Machine-learning estimates, not calculations

| crystal | theory | remark | result |
|---|---|---|---|
| Cmcm VB(010) on P42/mnm FeGa3(101) | ML-predicted r²SCAN+rVV10 | this method failed a lab check: work of separation | separation work 4.07 J m⁻² |
| orthorhombic CsO(011) with an orthorhombic Ni2Si(100) overlayer | ML-predicted r²SCAN+rVV10 | this method failed a lab check: work of separation | separation work 0.6 J m⁻² |
| orthorhombic YAlO3(110) with a trigonal Ni2In3(10-10) overlayer | ML-predicted r²SCAN+rVV10 | this method failed a lab check: work of separation | separation work 1.3 J m⁻² |
| hexagonal Si3N4(0001) with an orthorhombic TiSi(001) overlayer | ML-predicted r²SCAN+rVV10 | this method failed a lab check: work of separation | separation work 2.87 J m⁻² |
| tetragonal CdSnAs2(100) with a tetragonal FePt(001) overlayer | ML-predicted r²SCAN+rVV10 | this method failed a lab check: work of separation | separation work 2.32 J m⁻² |
| Al2SiO5(001)/Ce(111) interface | ML-predicted r²SCAN+rVV10 | this method failed a lab check: a work of adhesion's change between two substrates | ideal work of separation (W_sep) 1.99 J m⁻² |
| Ta-terminated ε-TaN-structured TaN(0001)/Al(001) interface | ML-predicted r²SCAN+rVV10 | this method has passed no lab check, and failed one on pairs that react | ideal work of separation (W_sep) 4.39 J m⁻² |
| tetragonal TiAl(101) with a hexagonal YGa2(10-11) overlayer | ML-predicted r²SCAN+rVV10 | - | separation work 2.59 J m⁻² |
| orthorhombic AuSn4(010) with a tetragonal Ti5Si4(001) overlayer | ML-predicted r²SCAN+rVV10 | - | separation work 2.15 J m⁻² |
| chalcopyrite CuAlTe2(110) with a cubic ScSb(100) overlayer | ML-predicted r²SCAN+rVV10 | this method failed a lab check: work of separation | separation work 0.69 J m⁻² |
| Fm-3m Au(111) on C2/m Sb2AsS2(20-1) | ML-predicted r²SCAN+rVV10 | this method failed a lab check: work of separation | separation work 0.87 J m⁻² |
| β-DyH2(111) with a hexagonal VP(10-10) overlayer | ML-predicted r²SCAN+rVV10 | - | separation work 1.9 J m⁻² |
| tetragonal Ta2Si(112) with an orthorhombic PtGe2(110) overlayer | ML-predicted r²SCAN+rVV10 | - | separation work 3.36 J m⁻² |
| P6/mmm YSi2(10-10) on Pm-3m ZrRu(110) | ML-predicted r²SCAN+rVV10 | - | separation work 3.14 J m⁻² |
| cubic Ca3BiN(110) with a cubic SrTl(110) overlayer | ML-predicted r²SCAN+rVV10 | this method failed a lab check: work of separation | separation work 0.88 J m⁻² |
| α-Co2Si(100) with a tetragonal Mo2B(001) overlayer | ML-predicted r²SCAN+rVV10 | - | separation work 5.39 J m⁻² |